Source of all values: a machine-learned model estimating the named method's output, not calculations or measurements. Some random noise has been added.

For Mg on Si's site next to Sn on Si's site in zinc-blende SiGe (F-43m, an ordered alloy), surrogate hybrid DFT (HSE06) gives the E<sub>b</sub> for neutral defects (> 0 is attractive) as about -0.37 eV.
The surrogate hybrid DFT (HSE06) number for the binding energy (positive if they attract) (between neutral defects) of a W–Bi defect pair (W_Ge–Bi_Ge) in Ge is 1.1 eV.
Note on the In2V cluster in diamond-cubic Ge after capturing Co at an interstitial site: neutral-interstitial binding energy with surrogate hybrid DFT (HSE06) is 1.6 eV.
Based on surrogate hybrid DFT (HSE06), the interstitial binding energy (relative to the existing neutral cluster and a distant neutral interstitial, positive if bound) for diamond-cubic Ge containing S at an interstitial site attached to a complex of one vacancy and four Sb on adjoining lattice sites is estimated at 0.8 eV.
Surrogate hybrid DFT (HSE06) predicts the binding energy (neutral defects, positive means attraction) for the lithium-calcium pair (Li(Ge)–Ca(Ge)) in zincblende SiGe (compositionally ordered alloy) to be 2.99 eV.
In this work, the binding energy (positive if they attract) (between neutral defects) for a defect pair of a substitutional Li atom and Nb at an interstitial site in diamond-cubic Ge (Fd$\bar{3}$m) at the surrogate hybrid DFT (HSE06) level is 2.21 eV.
Q: What is the surrogate hybrid DFT (HSE06) interstitial detachment energy (cost of moving the added interstitial far from the cluster, all species neutral) for the complex formed when one N atom in an interstitial position joins a dopant-vacancy complex of composition SV in diamond-cubic Ge (Fd-3m)? A: 3.3 eV.
Estimated binding energy Eb (energy cost of separating the pair) for neutral defects for Re on Ge's site next to Sb on Ge's site in zinc-blende SiGe (F-43m, an ordered alloy) (surrogate hybrid DFT (HSE06)): 1.4 eV.
This section concerns a complex of silver in an interstitial position and niobium in an interstitial position in zinc blende Si0.5Ge0.5 (an ordered alloy), whose association energy for neutral pair from neutral constituents (> 0 is attractive) in surrogate hybrid DFT (HSE06) is 0.85 eV.
The association energy for neutral defects (isolated defects minus complex) obtained with surrogate hybrid DFT (HSE06) for a defect pair of a Co-on-Si substitution and a P-on-Si substitution in zinc-blende SiGe (an ordered alloy) is 1.4 eV.
The binding energy (positive if they attract) (between neutral defects) obtained with surrogate hybrid DFT (HSE06) for the gallium-rhenium pair ($\mathrm{Ga_{Ge}}$–$\mathrm{Re_{Ge}}$) in diamond-cubic Ge (Fd$\bar{3}$m) is 0.4 eV.
Density functional theory with surrogate hybrid DFT (HSE06) puts the binding energy Eb for neutral pair from neutral constituents (energy released on pairing) for the Zr_Ge–Cu_i center in α-germanium at 2.23 eV.
Going by surrogate hybrid DFT (HSE06), the pairing energy (positive if bound) for neutral defects for Se on Si's site next to interstitial Na in zinc-blende SiGe (F-43m, an ordered alloy) should be 0.5 eV.
As for interstitial Cr next to interstitial F in zinc-blende SiGe (F-43m, an ordered alloy), the binding energy (positive if they attract) (between neutral defects) with surrogate hybrid DFT (HSE06) comes out at 0.9 eV.
The binding energy (positive if they attract) (between neutral defects) that surrogate hybrid DFT (HSE06) assigns to the Al_{Ge}-Y_{Si} complex in zinc-blende SiGe (alloy with ordered site occupancy) is 0.9 eV.
